These calculated values have been blurred a little, so none is exact

| Crystal | Symmetry | System | Method | Remark | Result |
|---|---|---|---|---|---|
| rutile GeO2 | - | F at an O site paired with a Ge vacancy | approximate HSE06 | the host may rearrange around F_O–v_Ge(0); F_O–v_Ge can rearrange into a lower defect | transition level above valence band (0/-2) 1.65 eV |
| bulk hexagonal BN | - | 0 state of Si interstitial, unpaired electrons: 2 | approximate r2SCAN | - | migration barrier (within the (0 0 1) plane) 0.06 eV |
| hexagonal La2O3 | - | +2 state of interstitially diffusing Pd | approximate r2SCAN | - | migration barrier (within the (0 0 1) plane) 1.61 eV |
| 4H-SiC | - | complex of P in place of one C atom and an extra, interstitial C atom | approximate HSE06 | - | thermodynamic +2/+1 level above the valence band 1.25 eV |
| monoclinic HfO2 | - | Mg on Hf's site next to a vacancy of O | approximate HSE06 | - | thermodynamic charge transition level (-1/-2) from the valence band 4.73 eV |
| silicon | - | Ga_Si-Pt_Si complex | approximate HSE06 | - | location of ε(+1/0) above the valence band edge 0.06 eV |
| α-quartz SiO2 | P3221 | complex of a B atom occupying a Si site and N on the O site | approximate HSE06 | - | binding energy (positive if they attract) (B_Si(0) + N_O(0) → B_Si–N_O(0)) 1.98 eV |
| bixbyite In2O3 | - | nearest-neighbour configuration of a single Zn atom replacing In and Sn occupying one In site | approximate HSE06 | - | binding energy (Fermi level at the conduction band's bottom) 0.13 eV |
| monoclinic ZrO2 | - | -1 state of Cl atom at an interstitial site | approximate r2SCAN | The r2SCAN search in 240 sites also met a path whose top is at only about 1.1 eV | migration barrier (within the (1 0 0) plane) 2.08 eV |
| C | Fd-3m | Ge-on-C substitution paired with Mg at a site normally held by C at nearest-neighbour distance | approximate HSE06 | - | binding energy (positive if they attract) (Ge_C(0) + Mg_C(0) → Ge_C–Mg_C(0)) 2.72 eV |
| β-Ga2O3 | C2/m | In on Ga's site next to interstitial Ga | approximate HSE06 | - | pair binding energy (In_Ga(0) + Ga_i(+1) → In_Ga–Ga_i(+1)) 0.23 eV |
| zinc-blende GaAs | - | boron at a gallium site next to a gallium vacancy | approximate HSE06 | B_Ga–v_Ga can rearrange into a lower defect; v_Ga can rearrange into a lower defect | fixed-charge binding energy (q = -1) 0.2 eV |